A fitted model's guesses for real and hypothetical materials (not first-principles results)

We ran ML-r²SCAN+rVV10 on Nb(110) on VN(001) (rock salt structure) (remark: this method failed a lab check) and found that its work of separation (WoS) is 3.03 J m⁻². When Li$_{3}$Cu$_{5}$Ni$_{2}$Ge$_{5}$ (space group I4/m) is calculated with ML-DFT (r2SCAN), the enthalpy of formation is -0.15 eV per atom. When Sn$_{3}$Pb$_{3}$Se$_{4}$S$_{2}$ (space group Pmn2$_{1}$) is calculated with ML-r²SCAN+rVV10, the effective hole mass is 0.261 m0. When PrCd(100) deposited on Ti(0001) is calculated with ML-r²SCAN+rVV10 (remark: this method failed a lab check), the work of interfacial separation is 2.68 J m⁻². We ran ML-r²SCAN+rVV10 on SrLiTaCuAs$_{3}$ (space group P$\bar{1}$) and found that its bulk modulus K is 56 GPa. When HfTaN$_{3}$(01$\bar{1}$2) surface (space group R$\bar{3}$) is calculated with ML-DFT (r2SCAN), the γ$_{surf}$ is 1.72 J m⁻². When SrIrGaGe (space group Cmc2$_{1}$) is calculated with ML-DFT (r2SCAN), the Drude plasma frequency is 4.43 eV. When a neutral missing Rh atom (VRh) in Y$_{4}$RhIr$_{3}$ (space group P4/mmm) (Rh-rich limit) is calculated with ML-DFT (r2SCAN), the energy of formation is 1.34 eV. When Rb$_{2}$LaCeTe$_{4}$ (space group P2/m) is calculated with ML-hybrid DFT (HSE06), the predicted VBM–CBM gap is 2.58 eV. When C$_{10}$H$_{10}$F$_{2}$O$_{6}$(102) surface (space group P$\bar{1}$) (from the bulk band edges) is calculated with ML-r²SCAN+rVV10, the ionization potential (IP) is 6.53 eV. When bilayer CoI2 is calculated with ML-r²SCAN+rVV10 (remark: this method failed a lab check), the interlayer separation energy is 0.217 J m⁻². We ran ML-r²SCAN+rVV10 on BaAl$_{2}$Te$_{4}$(100) deposited on BaMgF$_{4}$(010) (remark: this method failed a lab check) and found that its work of interfacial separation is 0.28 J m⁻². When KTeO$_{4}$ (space group P2$_{1}$/c) is calculated with ML-PBEsol+U (remark: without LO-TO splitting), the highest Γ-point phonon frequency is 850 cm⁻¹. We ran ML-DFT (r2SCAN) on amorphous Ni46W25Ta11B18 (remark: a learned potential made the glass) and found that its ΔE$_{form}$ is -0.02 eV per atom. We ran ML-r²SCAN+rVV10 on amorphous hafnium lanthanum titanium oxide (La/(Hf+La+Ti) = 0.08, Ti/(Hf+La+Ti) = 0.06) (remark: a learned potential made the glass) and found that its modulus of elasticity in tension is 140 GPa. When amorphous Sn59Nb26C15 at 2.272 g/cm³ is calculated with ML-r²SCAN+rVV10 (remark: a learned potential made the glass), the modulus of elasticity in tension is 81 GPa.